Estimates for ideal, clean interfaces

marcasite-type NiSb2(101) on rhombohedral BaTiF6(11-20) | ML-r²SCAN+rVV10 (remark: this method failed a lab check: work of separation) | ideal work of separation (W_sep): 0.25 J/m2
P63/mmc BN(0001) on Pa-3 SrN2O6(111) | ML-r²SCAN+rVV10 | ideal work of separation (W_sep): 0.27 J/m2
MAX-phase Ti2AlN(0001) on spinel MgIn2S4(100) | ML-r²SCAN+rVV10 (remark: this method failed a lab check: work of separation) | ideal work of separation (W_sep): 2.86 J/m2
Pm-3m TbHg(110) on P63/mmc Zr3Al3C5(0001) | ML-r²SCAN+rVV10 | ideal work of separation (W_sep): 2.21 J/m2